{"compound": "In5AgGa4", "space_group": "P4/mmm, No. 123", "method": "ML-DFT (r2SCAN)", "mean sound speed [km s⁻¹]": 1.120}
{"compound": "Nb2Mn3Rh3", "space_group": "Pmmm, No. 47", "method": "ML-DFT (r2SCAN)", "mean sound speed [km s⁻¹]": 3.21}
{"compound": "WSnRh4", "space_group": "P6322", "method": "ML-DFT (r2SCAN)", "mean sound speed [km s⁻¹]": 3.19}
{"compound": "AgBi(SO4)2", "space_group": "C2/m, No. 12", "method": "ML-r²SCAN+U", "mean sound speed [km s⁻¹]": 2.02}